Machine-learning estimates, not calculations

## wurtzite AlN [No. 186], interstitial arsenic diffusion, q = +3
estimated DFT-r2SCAN results
migration barrier: 1.54 eV